Neural-network predictions for known or invented materials (not calculations)

a film of cubic InP (110) on cubic K2SnCl6 (110), coincidence cell 2 was studied in ML-r2SCAN+rVV10 (remark: this method failed a lab check), where its interfacial work of separation equals 0.3 J m⁻².
Within ML-r2SCAN+rVV10, Pm-3m YZn(110) on Fd-3m Ge(111) (remark: this method failed a lab check) is found to have an interfacial work of separation of 2.4 J m⁻².